formula  space group  system  theory  surface energy [J m⁻²]
Ca<sub>3</sub>Ru<sub>2</sub>Zn (0 0 1) surface  P4/mmm, #123  -  ML-r2SCAN  0.57
C8H8Br2CoN2In2  C2/c  (010) surface  ML-r2SCAN+rVV10  0.21
ClNbO<sub>2</sub> (0 1 0) surface  Cc, #9  -  ML-r2SCAN  0.43
Pt (21-30) surface  P-62m, #189  -  ML-r2SCAN  1.78
K2CuAsSe4  Fddd  (013) surface  ML-r2SCAN  0.17
ordered CdSe<sub>0.75</sub>S<sub>0.25</sub> (0 1 0) surface  Pmn2<sub>1</sub>, #31  -  ML-r2SCAN+rVV10  0.45
Zr4FeAg  P4/mcc  (110) surface  ML-r2SCAN  1.63
Al (1 1 0) surface  I4/mmm, #139  -  ML-r2SCAN  1.04
AgAsO<sub>6</sub>W (20-21) surface  P-31c, #163  -  ML-r2SCAN  0.47
CsLaO<sub>8</sub>W<sub>2</sub> (0001) surface  P-3m1, #164  -  ML-r2SCAN  0.23
BLaO<sub>3</sub> (1 1 0) surface  Ama2, #40  -  ML-r2SCAN  0.79
AlLuMg<sub>2</sub>O<sub>18</sub>Sn<sub>5</sub>Sr<sub>3</sub> (0 1 1) surface  P2<sub>1</sub>/m, #11  -  ML-r2SCAN  1.20
Y3Cu  Pnma  (010) surface  ML-r2SCAN  1.14
C21H13N3O2  P-1  (01-1) surface  ML-r2SCAN+rVV10  0.13
Ag<sub>3</sub>Al<sub>9</sub>La<sub>4</sub> (0 0 1) surface  P4/mmm, #123  -  ML-r2SCAN  1.03
Ba<sub>3</sub>O<sub>4</sub>Sn (1 0 0) surface  Fmm2, #42  -  ML-r2SCAN  0.38